Output of a DFT surrogate for materials that may not exist (not calculations):

interface of BaTi₀.₅Sn₀.₅O₃ with LaLu₀.₇₅Sc₀.₂₅O₃ on BaSnO₃(001); an ML model of a dielectric-dependent hybrid+SOC (remark: this method failed a lab check); conduction-band edge of the second layer above that of the first layer 2.37 eV
Nb₂Ba₂TeO₁₀ (No. 61); ML-r²SCAN+rVV10; bulk modulus 91 GPa
a-SiO₂/(La,Tc)O_x/a-HfO₂ (La:Tc = 50:50 in the interlayer); ML-DFT (r2SCAN) (remark: a learned potential made the glass; this method failed a lab check; the HfO2 is largely crystalline); threshold voltage shift -0.470 V
CsNpNbO6 (Imma), (103) surface, from the bulk band edges; ML-DFT (r2SCAN); E_vac − E_VBM 5.78 eV
VNb₁₅Sr₂₄O₆₄ (No. 160), Oᵢ defect; ML-hybrid DFT (HSE06) (remark: further charges may be stable); (-/0) thermodynamic transition level above the valence band edge 2.37 eV
ZrInCuSe₃ (No. 63), Sn_In defect; ML-hybrid DFT (HSE06) (remark: further charges may be stable); (0/+) thermodynamic transition level above the valence band edge 0.78 eV
Zn₇MgO₈ (No. 156), Y_Mg defect; an ML model of the study of a defect (r²SCAN, against HSE06's band edges) (remark: further charges may be stable); ΔE_f of the defect at midgap under optimal growth conditions for its formation -0.24 eV
amorphous Ge₀.₂₈Si₀.₁₃Te₀.₂₃S₀.₃₆; ML-DFT (r2SCAN) (remark: a learned potential made the glass); static dielectric constant 13.1
TlYNbO2 (P1); ML-DFT (r2SCAN); bulk modulus 105 GPa
glassy ZrO<sub>2</sub>–Nb<sub>2</sub>O<sub>5</sub>–SiO<sub>2</sub>–Ta<sub>2</sub>O<sub>5</sub> (47.1 mol% ZrO<sub>2</sub>, 20.4 mol% Nb<sub>2</sub>O<sub>5</sub>, 25.5 mol% SiO<sub>2</sub>, 7 mol% Ta<sub>2</sub>O<sub>5</sub>); ML-r²SCAN+rVV10 (remark: a learned potential made the glass); elastic modulus (E) 89 GPa
Sc₂AuCoLi₂ (No. 26); ML-DFT-PBEsol; formation energy -0.34 eV atom⁻¹
Ga₂Hg₃CdAg₂Se₈ (No. 1), V_Ag defect; ML-r²SCAN with HSE06 band edges (remark: further charges may be stable); (-/0) thermodynamic transition level above the valence band edge 0.03 eV